At the ML-r2SCAN level, Ag3In2Zn (No. 123) shows a formation energy of 0.02 eV per atom.
At the ML-r2SCAN level, Bi4O18Sr2Ti5 (No. 1) shows a formation energy of -2.69 eV per atom.
According to ML-r2SCAN+rVV10, As3BaSn3 (No. 148) has a formation energy of -0.43 eV per atom.
At the ML-r2SCAN level, BaBrLi2Sb (No. 63) shows a formation energy of -1.42 eV per atom.
According to ML-r2SCAN, Cd2GeIr (No. 225) has a formation energy of 0.05 eV per atom.
According to ML-r2SCAN, SrHf6N9 (C2/m) has a formation energy of -1.70 eV per atom.
At the ML-r2SCAN level, N3OPSr3 (No. 198) shows a formation energy of -1.62 eV per atom.
At the ML-r2SCAN level, CoSi2Ta (No. 58) shows a formation energy of -0.47 eV per atom.
At the ML-r2SCAN level, Ca3Ge3NiRhSc4 (No. 38) shows a formation energy of -0.72 eV per atom.
At the ML-r2SCAN+U level, CaCo2Nb2O12S2 (No. 2) shows a formation energy of -2.17 eV per atom.
At the ML-r2SCAN+rVV10 level, Ba3CaP16 (P4/mmm) shows a formation energy of -0.63 eV per atom.
At the ML-r2SCAN level, Co4P4Ta5 (No. 87) shows a formation energy of -0.76 eV per atom.
According to ML-r2SCAN, Al16Lu3 (No. 68) has a formation energy of -0.21 eV per atom.
According to ML-r2SCAN, ScIn (I41/amd) has a formation energy of -0.50 eV per atom.
At the ML-HSEsol level, CdMg15O31P6 (No. 146) shows a formation energy of -2.75 eV per atom.
According to ML-r2SCAN, Au2F8Sr (No. 82) has a formation energy of -2.07 eV per atom.